A machine-learned model estimated all of the following values to approximate the stated functional; they are not calculations or measurements. Some random noise has been added.

Evaluating the best-site segregation energy (interface minus semiconductor interior) for the Zn-on-Ge substitution at the interface of Hf on Ge(100) (remark: an idealized interface) with ML-DFT (r2SCAN) gives -1.40 eV.
For an interface between NbGe2 and Si(100) containing an extra Ti atom between lattice sites (remark: an idealized interface), we find the ML-DFT (r2SCAN) segregation energy (energy change on moving the dopant from inside the semiconductor to its most stable interface site) to be about -1.62 eV.
If you need the bulk-to-interface segregation energy for a single Sb atom replacing Si sitting between the Rh2Si film and the Si(111) surface (remark: an idealized interface), ML-DFT (r2SCAN) gives -1.02 eV.
If ML-DFT (r2SCAN) is used for Ge substituting for Si at the interface that Si(111) forms with YGa6 (remark: an idealized interface), the resulting segregation energy (final minus initial energy as the dopant leaves the semiconductor interior for the best interface site) is about -0.4 eV.
In the case of Sb at a site normally held by Si at the Si(110) face beneath a layer of Cd (remark: an idealized interface), the segregation energy from ML-DFT (r2SCAN) is about -1.4 eV.
For reference, the ML-DFT (r2SCAN) interfacial segregation energy (energy at the preferred interface site, taking the semiconductor interior as zero) for the Zn_i defect at the junction of Sr5Ge3 (relaxed from COD 8101451) and Si(110) (remark: an idealized interface) is about -1.89 eV.
Modelling substitutional In in the interfacial region of LaRh3/Si(111) (remark: an idealized interface) with ML-DFT (r2SCAN), one finds that the segregation energy per dopant atom is about -1.7 eV.
As for an extra Sc atom between lattice sites sitting between the VGe2 (CrSi2 type) film and the Si(110) surface (remark: an idealized interface), the minimum segregation energy (interface minus semiconductor interior, at the most favourable site) with ML-DFT (r2SCAN) comes out at -2.7 eV.
When Mn at an interstitial site at the Ge(111) face beneath a layer of Zr5Ge3 (remark: an idealized interface) is treated with ML-DFT (r2SCAN), the segregation energy (energy change on moving the dopant from inside the semiconductor to its most stable interface site) is -3.28 eV.
If ML-DFT (r2SCAN) is used for F at an interstitial site sitting between the TiAl3 (D022) film and the Si(111) surface (remark: an idealized interface), the resulting energy of segregation (dopant at the optimal interface site minus dopant in the semiconductor) is -1.7 eV.
Checked the ML-DFT (r2SCAN) solute segregation energy (energy with the dopant at its preferred interface site less that with it in the semiconductor) for the Ru_i defect sitting between the Cu film and the Si(100) surface (remark: an idealized interface) and got -1.9 eV.
Our ML-DFT (r2SCAN) estimate of the dopant segregation energy (best interface site relative to the semiconductor interior, negative if the interface is preferred) for the Ta_i defect located at the Si(100)/amorphous SiO1.22N0.52 boundary (remark: an idealized interface; a learned potential made the glass) is about 0.08 eV.
Method: ML-DFT (r2SCAN); property: dopant segregation energy (best interface site relative to the semiconductor interior, negative if the interface is preferred); structure: one Mg atom in place of a host Si atom where PtSn2 meets Si(100) (remark: an idealized interface); value: -3.82 eV.
For reference, the ML-DFT (r2SCAN) solute segregation energy (energy with the dopant at its preferred interface site less that with it in the semiconductor) for a single S interstitial at the buried interface of YIn3-covered Si(110) (remark: an idealized interface) is about -3.4 eV.
Next is the Li_i defect at the interface that Si(100) forms with Ni (remark: an idealized interface), where ML-DFT (r2SCAN) puts the dopant segregation energy at -1.6 eV.
We consider Te at a site normally held by Ge at the buried interface of Sn-covered Ge(100) (remark: an idealized interface), for which the ML-DFT (r2SCAN) dopant segregation energy (best interface site relative to the semiconductor interior, negative if the interface is preferred) is about -2.1 eV.
Density functional theory with ML-DFT (r2SCAN) puts the interfacial segregation energy for interstitial Sc sitting between the Zr film and the Si(111) surface (remark: an idealized interface) at -2.8 eV.
